Estimated by a model fitted to DFT

P6/mmm SrPd5(0001) on P-3m1 SrMg2Bi2(0001) by estimated r²SCAN+rVV10 (remark: this method failed a lab check: work of separation) => ideal work of separation (W_sep) 2.45 J/m2
Im-3m W(110) on I41/a CaWO4(101) by estimated r²SCAN+rVV10 (remark: this method failed a lab check: work of separation) => ideal work of separation (W_sep) 0.89 J/m2
Cu2SnTe3(101)/Bi2Te3(0001) junction by estimated r²SCAN+rVV10 (remark: this method failed a lab check: work of separation) => ideal work of separation (W_sep) 0.37 J/m2
Pd(001) in contact with OsO2(110) (rutile type) by estimated r²SCAN+rVV10 (remark: this method has passed no lab check, and failed one on pairs that react) => separation work 2.06 J/m2
I4/mmm Cs2HgO2(001) on F-43m ZnTe(100) by estimated r²SCAN+rVV10 => ideal work of separation (W_sep) 0.46 J/m2
P63/mcm Ti5Si3(10-10) on R-3m RbTmO2(10-14) by estimated r²SCAN+rVV10 (remark: this method failed a lab check: work of separation) => ideal work of separation (W_sep) 1.86 J/m2
Sc(0001) in contact with NbN(110) (rock salt type) by estimated r²SCAN+rVV10 (remark: this method has passed no lab check, and failed one on pairs that react) => separation work 4.15 J/m2
TiH2(101)/Pa(110) junction by estimated r²SCAN+rVV10 => ideal work of separation (W_sep) 2.4 J/m2
LaMg2(111)/CuAlSe2(101) junction by estimated r²SCAN+rVV10 (remark: this method failed a lab check: work of separation) => ideal work of separation (W_sep) 1.61 J/m2
ZrH2(101)/Ba3MgNb2O9(01-11) junction by estimated r²SCAN+rVV10 (remark: this method failed a lab check: work of separation) => ideal work of separation (W_sep) 1.65 J/m2
Ca(001) in contact with MgGa2O4(001) (spinel type) by estimated r²SCAN+rVV10 (remark: this method failed a lab check: a work of adhesion's change between two substrates) => separation work 1.3 J/m2
Fm-3m YP(100) on I4/mcm Mo2B(001) by estimated r²SCAN+rVV10 => ideal work of separation (W_sep) 3.3 J/m2